Surrogate-model predictions

Calculations on a CaP(10-10)/orthorhombic perovskite BaTiO3(010) junction with estimated r²SCAN+rVV10 yield a work of separation of 1.29 J/m². With estimated r²SCAN+rVV10, we obtain for I-42d AgGaTe2(110) on R-3m Al4C3(0001) a work of separation of 0.34 J/m². Calculations on a Co2AlSi2(01-11)/GaP(110) junction with estimated r²SCAN+rVV10 (remark: this method failed a lab check: work of separation) yield a work of separation of 1.51 J/m². Calculations on Fm-3m Pt(110) on Pnma Ca2Ge(001) with estimated r²SCAN+rVV10 (remark: this method failed a lab check: work of separation) yield a work of separation of 3.63 J/m². Calculations on a Cu2CdGeTe4(001)/PbS(110) junction with estimated r²SCAN+rVV10 yield a work of separation of 0.66 J/m². Calculations on a CuAu(101)/Sc2C(10-10) junction with estimated r²SCAN+rVV10 yield a work of separation of 2.57 J/m². With estimated r²SCAN+rVV10, we obtain for a Pt(100)/Mo3Ga(110) junction a work of separation of 5.66 J/m². Calculations on an YbPd(111)/Ag(100) junction with estimated r²SCAN+rVV10 yield a work of separation of 2.43 J/m². With estimated r²SCAN+rVV10, we obtain for a Pt2Si(101)/YPt2(111) junction a work of separation of 3.3 J/m². With estimated r²SCAN+rVV10, we obtain for a Ni2Si(100)/TaN(10-10) [P-62m] junction a work of separation of 3.91 J/m². Calculations on P6/mmm ZrB2(10-11) on Fd-3m LaRu2(111) with estimated r²SCAN+rVV10 yield a work of separation of 3.17 J/m². With estimated r²SCAN+rVV10, we obtain for a K2HgO2(001)/Bi2S3(100) junction a work of separation of 0.26 J/m². Calculations on an Ir(111)/Ba2PCl(0001) junction with estimated r²SCAN+rVV10 (remark: this method failed a lab check: work of separation) yield a work of separation of 0.92 J/m². Calculations on a β-Co(100)/NbAs(103) junction with estimated r²SCAN+rVV10 yield a work of separation of 2.96 J/m². With estimated r²SCAN+rVV10, we obtain for I4/mmm TaNi2(001) on I-42d ZnGeAs2(110) (remark: this method failed a lab check: work of separation) a work of separation of 2.84 J/m². With estimated r²SCAN+rVV10, we obtain for a Mo2B(101)/AlSb(110) junction (remark: this method failed a lab check: work of separation) a work of separation of 2.55 J/m². Calculations on a Ru(0001)/B6O(0001) junction with estimated r²SCAN+rVV10 (remark: this method failed a lab check: work of separation) yield a work of separation of 4.67 J/m². With estimated r²SCAN+rVV10, we obtain for Im-3m Li(111) on Fm-3m VN(100) a work of separation of 1.74 J/m². With estimated r²SCAN+rVV10, we obtain for Fm-3m TaN(100) on Pm-3m YbHg(110) a work of separation of 1.76 J/m². With estimated r²SCAN+rVV10, we obtain for a PdAs2(110)/Sn(101) junction a work of separation of 1.51 J/m². Calculations on a hexagonal NbN(10-11)/ZrSi2(001) junction with estimated r²SCAN+rVV10 yield a work of separation of 3 J/m². Calculations on a Cu(100)/Cd(0001) junction with estimated r²SCAN+rVV10 yield a work of separation of 2.24 J/m². Calculations on an In(001)/Sr2ZnN2(110) junction with estimated r²SCAN+rVV10 (remark: this method failed a lab check: work of separation) yield a work of separation of 1.1 J/m². With estimated r²SCAN+rVV10, we obtain for a Ta2C(01-11)/Sn(101) junction a work of separation of 2.36 J/m².